# Neural-network predictions for known or invented materials

[ML-r2SCAN with HSE06 band edges] Si(100) with a MoP overlayer (remark: this method failed a lab check): n-SBH = 0.48 eV